# Values estimated by a neural network for known or invented materials

[an ML model of the study of adsorption in HSE06+D4 (starting from r²SCAN's structures)] CoFe4GeB2 (space group I4/mcm), (101) slab: adsorption energy of H by HSE06+D4 = -0.74 eV